Neural-network predictions for possibly hypothetical materials (not calculations)

According to ML-r2SCAN+rVV10 and r2SCAN, Bi3InS6 (space group R3m, No. 160) has a highest polar longitudinal frequency of 290 cm-1.
According to ML-r²SCAN, Ba3Ag4Ge16 (space group I4/mmm, No. 139) has an elastic constant (C44) of 30.1 GPa.